Within an ML model of a dielectric-dependent hybrid with spin–orbit coupling, the interface of LaSc$_x$Y$_{1-x}$O$_3$ (x = 0.5) with PbTiO$_3$ on SrTiO$_3$(001) (remark: this method failed a lab check) is found to have a valence-band offset (LaSc$_{0.5}$Y$_{0.5}$O$_3$ minus PbTiO$_3$) of -1.1 eV.
Within ML-r2SCAN+rVV10, In2GaTe4Br (space group C2) is found to have a valence-band hole effective mass of 0.7 m₀.